Output of a DFT surrogate for materials that may not exist:

We ran ML-r2SCAN on CaNb3S6 (P6322) and found that its imaginary part of the dielectric constant due to interband transitions at 1 eV is 0.123.

When Si$_{2}$In$_{3}$Pt$_{4}$ (C2/m) is calculated with ML-r2SCAN, the imaginary part of the dielectric constant due to interband transitions at 1 eV is 33.0.

We ran ML-r2SCAN on AlNi$_{2}$Ta$_{4}$Ge$_{4}$ (C2/m) and found that its imaginary part of the dielectric constant due to interband transitions at 1 eV is 34.1.

When Cs3RbMn2Cu4Te8 (C2/m) is calculated with ML-r²SCAN+rVV10, the imaginary part of the dielectric constant due to interband transitions at 1 eV is 4.72.

When Ga$_{3}$Ti$_{4}$Mg$_{2}$Ba (P2/m) is calculated with ML-r2SCAN, the imaginary part of the dielectric constant due to interband transitions at 1 eV is 31.7.

We ran ML-r2SCAN on Nb8In4Co4Cu4B7 (I4/m) and found that its imaginary part of the dielectric constant due to interband transitions at 1 eV is 37.7.

When LaPt2GeSn (P4/nmm) is calculated with ML-r2SCAN, the imaginary part of the dielectric constant due to interband transitions at 1 eV is 26.5.

We ran ML-r2SCAN on La2Au12Si7 (P-6) and found that its imaginary part of the dielectric constant due to interband transitions at 1 eV is 43.6.

When Hf6NbIr5 (Cmmm) is calculated with ML-r2SCAN, the imaginary part of the dielectric constant due to interband transitions at 1 eV is 34.7.

We ran ML-r2SCAN on Bi$_{4}$GaRh$_{15}$ (P4/mmm) and found that its imaginary part of the dielectric constant due to interband transitions at 1 eV is 42.5.

We ran ML-r2SCAN on Ba2AuSi5 (Cmcm) and found that its imaginary part of the dielectric constant due to interband transitions at 1 eV is 23.0.

When Rh$_{3}$Pt$_{3}$Ir$_{3}$Ag$_{4}$Zn$_{3}$ (P$\bar{3}$m1) is calculated with ML-r2SCAN, the imaginary part of the dielectric constant due to interband transitions at 1 eV is 55.3.

When Ba$_{4}$V$_{6}$Ge$_{3}$As$_{5}$Pd$_{2}$ (Pm) is calculated with ML-r2SCAN, the imaginary part of the dielectric constant due to interband transitions at 1 eV is 15.8.

When Ga$_{2}$Na$_{7}$ (P$\bar{3}$1m) is calculated with ML-r2SCAN, the imaginary part of the dielectric constant due to interband transitions at 1 eV is 27.6.

We ran ML-r2SCAN on TiMnRuSi (Cmmm) and found that its imaginary part of the dielectric constant due to interband transitions at 1 eV is 18.6.

We ran ML-r2SCAN on BiMgPt$_{5}$ (P4/mmm) and found that its imaginary part of the dielectric constant due to interband transitions at 1 eV is 54.0.